Machine-learning estimates, not calculations

crystal; symmetry; system; functional; remark; result
β-Ga2O3; -; complex of substitutional P on the Ga sublattice and Sc substituting for Ga; surrogate HSE06; shallow levels aren't counted; +2/0 charge-state transition energy above the VBM 3.65 eV
wurtzite GaN; -; Hf_Ga-Ta_Ga complex; ML-estimated HSE06; -; pair binding energy at total charge +3 -0.8 eV
monoclinic HfO2; -; La on Hf's site next to Mn on Hf's site; surrogate HSE06; shallow levels aren't counted; -2/-3 charge-state transition energy above the VBM 3.22 eV
α-quartz SiO2; P3221; As_O-Hf_Si complex; ML-predicted HSE06; -; complex binding energy for total charge -1 0.42 eV
Sc2O3; Ia-3; Cd migration by the vacancy mechanism, bixbyite, on Sc's site, paired with a vacancy of Sc, charge -3; estimated r2SCAN; -; hopping barrier for long-range diffusion 2.41 eV
HfZrO4; Pc; Cd_Hf-Ga_Hf pair, an ordered alloy; ML-HSE06; -; energy released by the reaction Cd_Hf(0) + Ga_Hf(+1) → Cd_Hf–Ga_Hf(+1) 0.98 eV
bixbyite In2O3; -; complex of a vanadium interstitial defect and a F-for-O substitution; estimated HSE; -; pairing energy (positive if bound) for F_O[1+] + vanadium_i[2+] -> (F_O–vanadium_i)[3+] -0.7 eV
monoclinic ZrO2; -; one O atom in an interstitial position immediately neighbouring substitutional Ga on the Zr site; ML-HSE06; shallow levels aren't counted; E_C − ε(-1/-3) 2.51 eV
fluorite CaF2; -; complex of the N interstitial and B occupying one Ca site at nearest-neighbour separation; ML-predicted HSE06; -; binding energy of the +3 complex 0.63 eV
beta-Si3N4; P63/m; Y_Si-V_N complex; ML-HSE06; shallow levels aren't counted; ε(-2/-3) referenced to the valence band edge 5.76 eV
MgO; Fm-3m; extra Co atom between lattice sites as a nearest neighbour of an interstitial H atom; ML-estimated HSE06; -; fixed-charge binding energy for Co_i(+3) + H_i(+1) → Co_i–H_i(+4) -1.06 eV
3C-SiC; -; Ga on C's site next to a vacancy of Si; ML-HSE06; -; binding energy (Fermi level at the valence band's top) 3.62 eV
hexagonal La2O3; P-3m1; H_i defect immediately neighbouring one P atom in place of a host O atom; ML-estimated HSE06; -; pair binding energy at total charge 0 1.23 eV
silicon; -; Ga on Si's site next to interstitial Be; surrogate HSE06; -; pair binding energy (Ga_Si(-1) + Be_i(0) → Ga_Si–Be_i(-1)) 0.15 eV
θ-Al2O3; -; As occupying one O site immediately neighbouring C on the O sublattice; ML-HSE06; shallow levels aren't counted; ε(+5/+4) referenced to the valence band edge 0.14 eV
TaC; Fm-3m; Nb on C moving with a neighbouring V_C, rock-salt; estimated r2SCAN; -; long-range migration barrier 4.19 eV
zinc-blende SiGe; F-43m; Si vacancy paired with interstitial Be, an ordered alloy; estimated HSE06; -; charge-neutral pair binding energy 2.12 eV
zinc-blende GaSb; -; interstitial manganese next to a N_i interstitial; ML-estimated HSE06; -; binding energy when E_F lies at the valence band's top 0.83 eV
alpha-quartz GeO2; P3121; extra C atom between lattice sites as a nearest neighbour of Ti at a site normally held by Ge; estimated HSE06; -; stabilization energy of the pair in Ti_Ge(0) + C_i(0) → Ti_Ge–C_i(0) 0.65 eV
w-AlN; -; Fe on Al's site next to P on N's site; ML-HSE06; -; pair binding energy (Fe_Al(-1) + P_N(0) → Fe_Al–P_N(-1)) 0.47 eV
crystalline InGaZnO4, with Ga and Zn ordered in rows; -; Zr_Zn-V_Zn complex; surrogate HSE06; -; binding energy, neutral complex from neutral partners 5.44 eV
BN; F-43m; Ru_int with charge +2, zinc-blende; estimated r2SCAN; -; kinetic barrier to long-range diffusion 2.37 eV
zinc-blende GaAs; -; Zr on Ga's site next to interstitial K; ML-estimated HSE06; shallow levels aren't counted; energy of the +2/0 transition above the valence band top 1.26 eV
ZB InP; -; nearest-neighbour configuration of interstitial H and one Sc atom in place of a host In atom; estimated HSE06; -; binding energy evaluated at mid-gap 0.22 eV
germanium; -; Re(Ge) diffusing via V(Ge) in the -1 charge state; surrogate r2SCAN; -; long-range migration barrier 1.84 eV